Surrogate-model predictions

Pb (110) (Fm-3m) grown on Hf3Si2 (100) (P4/mbm) | ML-r²SCAN+rVV10 | W_sep 2.12 J/m^2
In (101) (I4/mmm) grown on YIr2 (100) (Fd-3m) | ML-r²SCAN+rVV10 | W_sep 2.75 J/m^2
RbNdSe2 (0001) (R-3m) grown on MoSe2 (0001) (P6_3/mmc) | ML-r²SCAN+rVV10 | W_sep 0.29 J/m^2
YZn (100) (Pm-3m) grown on ScRh3 (110) (Pm-3m) | ML-r²SCAN+rVV10 | W_sep 4.24 J/m^2
I41/amd Sn(101) on P21/c Bi2O3(010) | ML-r²SCAN+rVV10 (remark: this method failed a lab check: work of separation) | W_sep 0.55 J/m^2
Pt (111) (Fm-3m) grown on ZrSi (010) (Cmcm) | ML-r²SCAN+rVV10 | W_sep 4.46 J/m^2
AlAs (100) (F-43m) grown on CaSnO3 (010) (Pnma) | ML-r²SCAN+rVV10 | W_sep 2.44 J/m^2
Pm-3m Ni3Si(110) on Fm-3m TiN(100) | ML-r²SCAN+rVV10 | W_sep 2.8 J/m^2
Nb2GaC (0001) (P6_3/mmc) grown on GeO2 (10-10) (P3_121) | ML-r²SCAN+rVV10 (remark: this method failed a lab check: work of separation) | W_sep 3.84 J/m^2
TmIn3 (100) (Pm-3m) grown on HfN (100) (Fm-3m) | ML-r²SCAN+rVV10 | W_sep 2.27 J/m^2
CuCl (111)A (F-43m) grown on AlP (111)A (F-43m) | ML-r²SCAN+rVV10 | W_sep 1.27 J/m^2
Li3NbO4 (110) (I-43m) grown on InGaAs2 (100) (P-4m2) [zincblende (110)] | ML-r²SCAN+rVV10 | W_sep 0.57 J/m^2
Pm-3m YPt3(110) on C2/m ZnV2O6(001) | ML-r²SCAN+rVV10 (remark: this method failed a lab check: work of separation) | W_sep 1.53 J/m^2
NdOCl (001) (P4/nmm) grown on ZnSiAs2 (110) (I-42d) | ML-r²SCAN+rVV10 | W_sep 0.34 J/m^2
YTaO4 (010)–Pd (111) interface | ML-r²SCAN+rVV10 (remark: this method failed a lab check: a work of adhesion's change between two substrates) | W_sep 0.82 J/m^2
Pm-3m ZrRu(100) on I4/mmm NbGa3(112) | ML-r²SCAN+rVV10 | W_sep 4.06 J/m^2
Fm-3m Yb(100) on Im-3m Fe(110) | ML-r²SCAN+rVV10 | W_sep 2.54 J/m^2
PtTe2 (0001) (P-3m1) grown on Ni3Sn4 (001) (C2/m) | ML-r²SCAN+rVV10 | W_sep 0.99 J/m^2
Pm-3m ThRh3(110) on Fm-3m Pt(110) | ML-r²SCAN+rVV10 | W_sep 5.32 J/m^2
PaN (111) (Fm-3m) grown on Nb (100) (Im-3m) | ML-r²SCAN+rVV10 | W_sep 3.78 J/m^2
NiS (02-21) (R3m) grown on Ge2As2Te5 (0001) (P-3m1) | ML-r²SCAN+rVV10 (remark: this method failed a lab check: work of separation) | W_sep 0.55 J/m^2
Si (111) (Fd-3m) grown on HfSiO4 (101) (I4_1/amd) | ML-r²SCAN+rVV10 | W_sep 1.08 J/m^2
TiAl (001) (P4/mmm) grown on CoSn (10-10) (P6/mmm) | ML-r²SCAN+rVV10 | W_sep 3.84 J/m^2
W (100) (Pm-3n) grown on RuO2 (110) (P4_2/mnm) | ML-r²SCAN+rVV10 | W_sep 4.18 J/m^2
TiSi2 (001) (Fddd) grown on Co2FeAl (111) (Fm-3m) | ML-r²SCAN+rVV10 | W_sep 4.43 J/m^2
SrAs (10-10) (P-62m) grown on CsF (100) (Fm-3m) | ML-r²SCAN+rVV10 | W_sep 0.62 J/m^2
I41/amd Mo2N(100) on P6/mmm CoSn(10-10) | ML-r²SCAN+rVV10 | W_sep 2.84 J/m^2
BP (110) (F-43m) grown on As2Te3 (001) (C2/m) | ML-r²SCAN+rVV10 | W_sep 0.66 J/m^2
Cmcm VB(001) on P-3m1 Sc2C(10-10) | ML-r²SCAN+rVV10 | W_sep 3.16 J/m^2
CuAu (110) (P4/mmm) grown on Ru (10-10) (P6_3/mmc) | ML-r²SCAN+rVV10 | W_sep 3.85 J/m^2
ErSb (100) (Fm-3m) grown on TbMg (100) (Pm-3m) | ML-r²SCAN+rVV10 | W_sep 1.87 J/m^2
I4/mmm TaNi2(110) on Fm-3m Pt(111) | ML-r²SCAN+rVV10 | W_sep 5.1 J/m^2